* BiO$_{3}$Rh (R3c): ML-r²SCAN shifted to the HSE06 gap ideal solar conversion efficiency of a 0.5 micron thick PV cell without phonon-assisted absorption 12.7 %
* In$_{2}$KPtZn (P4/nmm): ML-r2SCAN Im ε$_{inter}$ at ħω = 1.25 eV 23.4
* K2MnHf2Se6 (C2/m): ML-r²SCAN+rVV10 mean sound velocity v$_{m}$ 2.25 km/s
* Sr3In2P4 (Pnnm), Lu on Sr's site: ML-r²SCAN+rVV10 with HSE06 band edges (remark: further charges may be stable) donor ionization energy (1+/0) 0.01 eV
* BiIO$_{2}$Pb (Cmcm): ML-r²SCAN with spin–orbit coupling linear spin-splitting coefficient of the conduction band 0.0000 eV Å
* fcc Cu (100)/hexagonal LaSeF (0001) stack: ML-r²SCAN+rVV10 interface dipole barrier 0.73 eV
* HfAsSe (R3m): ML-r2SCAN product of resistivity and electron mean free path along the most favourable axis 48.4 ×10⁻¹⁶ Ω m²
* TmZn2Si3PH9N5 (C2/m): ML-r2SCAN 66 component of the elastic stiffness tensor in Voigt notation 20.5 GPa
* Al$_{2}$Mg$_{3}$Ti$_{3}$ (Pmmm): ML-r2SCAN Im ε$_{inter}$ at ħω = 0.5 eV 51
* Ag$_{3}$Ba$_{2}$In$_{4}$Y (P-4m2): ML-r2SCAN reflectivity at the dip 42.1 %
* CuMg$_{2}$O$_{6}$Te (I4/m): ML-r2SCAN m$_{e}$* in the ab plane 8.1 m₀
* AlC$_{2}$Sc$_{2}$Ti (P6$_{3}$/mmc), neutral carbon monovacancy: ML-r2SCAN change in total supercell magnetisation on introducing a vacancy 0.003 μ_B